# Properties predicted by machine learning

Within ML-r²SCAN+rVV10, CdMg2S3 in Cc (remark: without LO-TO splitting) is found to have a highest zone-center phonon frequency of 356 cm⁻¹.
Within ML-r²SCAN+rVV10 with HSE06 band edges, an Y self-interstitial (Y_{i}) in YAs (yttrium arsenide) in P6_3mc (Δμ at the growth limit of lowest defect ΔH_f) (remark: further charges may be stable) is found to have a formation energy with Fermi level in mid gap of 0.96 eV.
amorphous Al72Mn28 oxynitride with 30% N was studied in ML-r²SCAN with HSE06's shift (remark: a learned potential made the glass; this method failed a lab check), where its estimated Tauc gap equals 3.64 eV.
Within ML-r2SCAN, GaLiRb2H6 in P-3m1 is found to have a hole mass of 1.42 m_e.
Within ML-r2SCAN, (Ti,V)O_x-inserted amorphous SiO2/HfO2 (inserted cations: 75% Ti, 25% V) (remark: a learned potential made the glass; this method failed a lab check; the HfO2 is largely crystalline) is found to have a threshold shift of -0.172 V.
Sn4ZnCeSr2S10 in P1 was studied in ML-HSE06, where its electronic permittivity equals 7.42.
Within ML-r²SCAN and HSE06, Mg2Na2O3 in P2_1/c is found to have an electronic permittivity of 2.66.
amorphous Al65La23Ni12 oxide was studied in ML-r²SCAN+rVV10 (remark: a learned potential made the glass), where its density equals 4.31 g/cm³.
amorphous aluminum tantalum hafnium oxide (Ta/(Al+Ta+Hf) = 0.34, Hf/(Al+Ta+Hf) = 0.15) was studied in ML-r²SCAN with HSE06's shift (remark: a learned potential made the glass; this method failed a lab check), where its estimated Tauc gap equals 4.96 eV.
Within ML-HSE06, GaInSe2 in Pm is found to have an electronic permittivity of 7.14.
Within ML-r²SCAN+rVV10, P63/mmc CaIn2P2(0001) on P21/c La2Si2O7(001) (remark: this method failed a lab check) is found to have a work of separation of 1.00 J/m².
Within ML-r2SCAN, Au6AgSi5 in Cmmm is found to have a plasma frequency of 5.20 eV.
amorphous aluminum tantalum lanthanum oxide (Ta/(Al+Ta+La) = 0.36, La/(Al+Ta+La) = 0.07) was studied in ML-r²SCAN with HSE06's shift (remark: a learned potential made the glass; this method failed a lab check), where its estimated Tauc gap equals 5.02 eV.
Within ML-r2SCAN, Ir3LaFe2 in Cmmm is found to have a formation energy of -0.38 eV per atom.
Within ML-r2SCAN, the Si impurity in Ni at T = 550 K is found to have a free energy of segregation to grain boundaries of -0.41 eV.
Within ML-r2SCAN, RuB12C2 in Imma (at 300 K) is found to have an isotopically pure lattice thermal conductivity of 76 W/(m K).
Within ML-r2SCAN, Zr5Co4Al in P4/mmm is found to have a plasma frequency of 3.00 eV.
ZnMg3O4 in Pm-3m was studied in ML-HSE06, where its estimated band gap equals 4.12 eV.
the Al(100)/Na2Te(111) interface, coincidence cell 2 was studied in ML-r²SCAN+rVV10 with HSE06 band edges (remark: this method failed a lab check), where its electron barrier equals 1.43 eV.
Within ML-r2SCAN, GaFrTeO6 in P312 is found to have a hole mass of 8.4 m_e.
Within ML-PBEsol, RuV2 in I4/mmm is found to have a formation energy of -0.32 eV per atom.
Within ML-r2SCAN, Ru6IrSn5CoNb4Ti in C2/c is found to have a formation energy of -0.41 eV per atom.
Within ML-HSE06 + spin-orbit coupling, InxGa1−xP (x = 0.5)/AlP (substrate: Al0.625Ga0.375P(001)) (remark: this method failed a lab check) is found to have a hole barrier from the first layer into the second of 0.79 eV.
Within ML-r²SCAN+rVV10, CuPd(110) on top of C49-type HfSi2(101) (remark: this method failed a lab check) is found to have a work of separation of 3.62 J/m².